Values estimated by a neural network for materials that may not exist (not calculations).

Tl on Ge(001) / ML-r2SCAN with HSE06 band edges (remark: this method failed a lab check) / n-type Schottky barrier height 0.69 eV
Nb3Ir on top of GaP(110) / ML-r2SCAN with HSE06 band edges (remark: this method failed a lab check) / n-type Schottky barrier height 1.11 eV
VPd3 on top of β-Ga2O3(-201) / ML-r2SCAN with HSE06 band edges (remark: this method failed a lab check) / n-type Schottky barrier height 0.25 eV
VAu2 on ZnS(001) / ML-r2SCAN with HSE06 band edges (remark: this method failed a lab check) / n-type Schottky barrier height 1.37 eV
TiPt3 on top of Si(100), with Al segregation / ML-r2SCAN with HSE06 band edges (remark: this method failed a lab check) / n-type Schottky barrier height 0.62 eV
TiAl3 on top of AlGaAs2(110) / ML-r2SCAN with HSE06 band edges (remark: this method failed a lab check) / n-type Schottky barrier height 0.72 eV
ZrVSi on top of SiGe(100) / ML-r2SCAN with HSE06 band edges (remark: this method failed a lab check) / n-type Schottky barrier height 0.50 eV
NbGa3 on InGaAs2(110) / ML-r2SCAN with HSE06 band edges (remark: this method failed a lab check) / n-type Schottky barrier height -0.07 eV
Nb4N5 on top of Ge(111) / ML-r2SCAN with HSE06 band edges (remark: this method failed a lab check) / n-type Schottky barrier height 0.67 eV
ZrGa2 on top of Si(110) / ML-r2SCAN with HSE06 band edges (remark: this method failed a lab check) / n-type Schottky barrier height 0.34 eV
YB2 on SiGe(001) / ML-r2SCAN with HSE06 band edges (remark: this method failed a lab check) / n-type Schottky barrier height 0.52 eV
CuGa2 on top of F-terminated diamond(100) / ML-r2SCAN with HSE06 band edges (remark: this method failed a lab check) / n-type Schottky barrier height 1.42 eV
CoGa on Ge(110) / ML-r2SCAN with HSE06 band edges (remark: this method failed a lab check) / n-type Schottky barrier height 0.53 eV
VPd3 on top of 3C-SiC(110) / ML-r2SCAN with HSE06 band edges (remark: this method failed a lab check) / n-type Schottky barrier height 0.63 eV
Au2Bi on AlN(0001) / ML-r2SCAN with HSE06 band edges (remark: this method failed a lab check) / n-type Schottky barrier height 2.31 eV
ReB2 on top of c-BN(110) / ML-r2SCAN with HSE06 band edges (remark: this method failed a lab check) / n-type Schottky barrier height 2.98 eV
Pt3Sn on top of InAs(100) / ML-r2SCAN with HSE06 band edges (remark: this method failed a lab check) / n-type Schottky barrier height -0.29 eV
Nb3Ga on top of ZnSe(110) / ML-r2SCAN with HSE06 band edges (remark: this method failed a lab check) / n-type Schottky barrier height 0.82 eV
RuZn3 on Ge(001) / ML-r2SCAN with HSE06 band edges (remark: this method failed a lab check) / n-type Schottky barrier height 0.57 eV
VRh3 on top of 4H-SiC(000-1) / ML-r2SCAN with HSE06 band edges (remark: this method failed a lab check) / n-type Schottky barrier height 1.33 eV
AuIn2 on top of β-Ga2O3(-201) / ML-r2SCAN with HSE06 band edges (remark: this method failed a lab check) / n-type Schottky barrier height 0.50 eV
Ta3Sn on Si(110) / ML-r2SCAN with HSE06 band edges (remark: this method failed a lab check) / n-type Schottky barrier height 0.38 eV
ZrGa2 on top of AlAs(110) / ML-r2SCAN with HSE06 band edges (remark: this method failed a lab check) / n-type Schottky barrier height 0.72 eV
YPt2 on top of Si(100), with O segregation / ML-r2SCAN with HSE06 band edges (remark: this method failed a lab check) / n-type Schottky barrier height 0.50 eV
VGe2 on β-Ga2O3(001) / ML-r2SCAN with HSE06 band edges (remark: this method failed a lab check) / n-type Schottky barrier height 0.41 eV
Y2Au on top of InP(110) / ML-r2SCAN with HSE06 band edges (remark: this method failed a lab check) / n-type Schottky barrier height 0.15 eV
NbRh3 on top of c-BN(001) / ML-r2SCAN with HSE06 band edges (remark: this method failed a lab check) / n-type Schottky barrier height 3.47 eV
Pt3Ga on top of GaN(000-1) / ML-r2SCAN with HSE06 band edges (remark: this method failed a lab check) / n-type Schottky barrier height 1.48 eV
W5Si3 on top of ZnO(000-1) / ML-r2SCAN with HSE06 band edges (remark: this method failed a lab check) / n-type Schottky barrier height -0.05 eV
RhBi on top of 6H-SiC(0001) / ML-r2SCAN with HSE06 band edges (remark: this method failed a lab check) / n-type Schottky barrier height 1.08 eV
Nb3Au on top of H-terminated diamond(100) / ML-r2SCAN with HSE06 band edges (remark: this method failed a lab check) / n-type Schottky barrier height 4.77 eV
HfGe2 on top of Si(100) / ML-r2SCAN with HSE06 band edges (remark: this method failed a lab check) / n-type Schottky barrier height 0.32 eV